# Surrogate-model predictions for real and hypothetical materials (not calculations)

1. Ca3BSb3 (space group Pnma), (100) surface: ML-RPBE ΔE_H (RPBE) 0.50 eV
2. Li$_2$PdB$_2$ (space group I4/mmm): ML-r2SCAN (remark: without LO-TO splitting) highest-frequency Γ mode without LO–TO splitting 1166 1/cm
3. Er$_5$Ga$_3$/AlN(0001) interface: ML-r2SCAN interface energy E$_{int}$ 1.20 J m⁻²
4. In2Rh3P (space group P4132): ML-r2SCAN E$_{form}$ -0.52 eV per atom
5. KGd3O2NI3 (space group Fmmm): ML-r2SCAN+rVV10 effective mass of electrons 2.06 m₀
6. Ga$_2$B (space group Pnnm), gallium vacancy (V$_{Ga}$) diffusion, path: the easiest: ML-r2SCAN on a learned potential's paths migration barrier 0.50 eV
7. Fm-3m Ag(100) on P42/mnm GeO2(101), fit 2: ML-r2SCAN+rVV10 with HSE06 band edges (remark: this method failed a lab check) n-type barrier height 0.45 eV
8. CrB/GaAs(110) interface: ML-r2SCAN interface energy E$_{int}$ 2.19 J m⁻²
9. In$_{0.6875}$Ga$_{0.3125}$As$_{0.875}$Sb$_{0.125}$/Ga$_{0.5625}$Al$_{0.4375}$Sb grown on In$_{0.875}$Al$_{0.125}$As(001): ML-HSE06 + SOC (remark: this method failed a lab check) electron barrier from the first layer into the second layer 1.21 eV
10. CaScAgSe$_2$S (space group Pnma), (101) slab: ML-r2SCAN γ$_{surf}$ 0.53 J m⁻²
11. Mg3CdSe4 (space group Pmn21): ML-r2SCAN+rVV10, quasi-harmonic to first order r2SCAN-calculated average linear thermal expansivity at room temperature 4.9 ×10⁻⁶ K⁻¹
12. TiIn$_2$Si$_8$ (space group P4/mmm): ML-r2SCAN estimated E$_{gap}$ 0.00 eV